Estimated by a model fitted to DFT

tetragonal CuMnAs(001) on top of trigonal PtSe2(0001) / estimated r²SCAN+rVV10 / ideal work of separation 1.4 J m-2
B2 TiTc(100) on top of bcc Cr(100) / estimated r²SCAN+rVV10 / ideal work of separation 4.93 J m-2
CuAu(101)/CrB-structured TaB(101) / estimated r²SCAN+rVV10 (remark: this method has passed no lab check, and failed one on pairs that react) / ideal work of separation 3.22 J m-2
Pnnm CrB4(101) on C2/c NdB3O6(10-1) / estimated r²SCAN+rVV10 (remark: this method failed a lab check: work of separation) / ideal work of separation 0.91 J m-2
Pm-3m ScPd3(100) on Ibam Ti6Ge5(010) / estimated r²SCAN+rVV10 / ideal work of separation 3.29 J m-2
δ-Ni2Si(101) on top of rhombohedral SnSb2Te4(0001) / estimated r²SCAN+rVV10 (remark: this method failed a lab check: work of separation) / ideal work of separation 1.28 J m-2
rutile RuO2(101) on top of Heusler Co2MnGe(100) / estimated r²SCAN+rVV10 / ideal work of separation 3.24 J m-2
R-3m Ba3Nb2O8(0001) on Fm-3m Li2S(111) / estimated r²SCAN+rVV10 / ideal work of separation 0.76 J m-2
orthorhombic HfSi(001) on top of hexagonal PrBr3(10-11) / estimated r²SCAN+rVV10 (remark: this method failed a lab check: work of separation) / ideal work of separation 0.68 J m-2
cubic Si(111) on top of cubic Ar(111) / estimated r²SCAN+rVV10 / ideal work of separation 0.18 J m-2
bcc Mo(100) on top of cubic CuI(100) / estimated r²SCAN+rVV10 (remark: this method failed a lab check: work of separation) / ideal work of separation 1.54 J m-2
B2 TbMg(110) on top of rhombohedral PdCoO2(0001) / estimated r²SCAN+rVV10 / ideal work of separation 5.62 J m-2